Surrogate-model predictions

formula, symmetry, system, method, "binding energy of the complex ((In_Hf–Y_Hf)′′ formed from In_Hf′ + Y_Hf′, energy released on pairing) [eV]"
monoclinic HfO2, P21/c, In on Hf's site next to Y on Hf's site, ML-estimated HSE06 hybrid DFT, -0.15